Machine-learning estimates, not calculations

According to ML-predicted HSE06, a nearest-neighbor pair of a Cu interstitial and F replacing an O atom in monoclinic HfO2 (space group P21/c) has a binding energy (positive if they attract) (F_O(+1) + Cu_i(-1) → F_O–Cu_i(0)) of 0.63 eV.